ML-r2SCAN+rVV10 gives barium perrhenate (space group P-3m1, #164) an electron effective mass along [001] of 3.5 m_0. ML-DFT (r2SCAN) predicts that La4Ce2Al10Co15Pt10 (space group P-4m2, #115) has a formation energy E_f calculated with spin–orbit coupling (SOC) of -0.65 eV per atom. ML-DFT (r2SCAN) predicts that VSi16IrPt6 (space group C2/m, #12) has a bare intraband plasma frequency ħω_p of 3.08 eV. ML-DFT (r2SCAN) gives calcium gallate (space group Ama2, #40) a θ_Debye of 424 K.